{"formula": "V2Mn2Si2C(20-1) surface", "sg": "C2/m", "xc": "ML-r2SCAN meta-GGA", "γ_surf [J/m²]": 2.05}
{"formula": "Zr2TiNi2(201) surface", "sg": "P4/mbm", "xc": "ML-r2SCAN meta-GGA", "E_vac − EF [eV]": 3.87}